Estimated by a model fitted to DFT

compound	space group	case	method	migration barrier [eV]
WSe2	P63/mmc	Sb migration by the interstitial mechanism, bulk 2H, charge +3	ML-DFT-r2SCAN	1.63
α-quartz SiO$_2$	-	$\mathrm{Br_{i}}$ diffusion, q=+1	estimated DFT-r2SCAN	0.51
CaF2	Fm-3m	Bi migration by the interstitial mechanism, fluorite-type, charge +5	surrogate DFT-r2SCAN	2.97
ordered crystalline InGaZnO$_4$	-	$\mathrm{W_{i}}$ diffusion, q=+2	ML-estimated DFT-HSE06	1.18
wurtzite BeO	-	$\mathrm{W_{i}}$ diffusion, q=+3	ML-estimated DFT-r2SCAN	2.53
Ge	Fd-3m	Hf migration by the interstitial mechanism, diamond-cubic, charge +1	ML-DFT-r2SCAN	1.86
cuprite Cu$_2$O	-	$\mathrm{Fe_{i}}$ diffusion, q=+1	ML-estimated DFT-HSE06	0.45
Si3N4	P63/m	Te migration by the interstitial mechanism, β-phase, charge +2	ML-predicted DFT-r2SCAN	0.21
bulk 2H-MoS$_2$	-	$\mathrm{Si_{i}}$ diffusion, q=+4	ML-DFT-r2SCAN	1.6
rock-salt MgO	-	$\mathrm{Ti_{i}}$ diffusion, q=0	ML-estimated DFT-r2SCAN	1.03
zinc-blende ZnTe	-	$\mathrm{Ta_{i}}$ diffusion, q=+4	ML-predicted DFT-r2SCAN	1.72
ZrO2	P21/c	Se migration by the vacancy mechanism, monoclinic, on O's site, paired with a vacancy of O, charge -2	ML-predicted DFT-r2SCAN	3.11